Machine-learning estimates, not calculations

quartz (silicon dioxide) (space group P3$_2$21), phosphorus-hydrogen pair (P$_\text{Si}$–H$_\text{i}$) by surrogate HSE06 → binding energy (Fermi energy at mid-gap, positive if bound) -0.01 eV
orthorhombic HfO$_2$ (hafnium dioxide) (space group Pca2$_1$), indium-copper pair (In$_\text{Hf}$–Cu$_\text{i}$) by ML-HSE06 → binding energy ((In$_\text{Hf}$–Cu$_\text{i}$)$^{2-}$ formed from In$_\text{Hf}^{-}$ + Cu$_\text{i}^{-}$, positive if bound) 0.2 eV
3C-SiC (space group F-43m), Zr on Si's site next to interstitial H by surrogate HSE06 → binding energy (neutral defects, positive if bound) 0.79 eV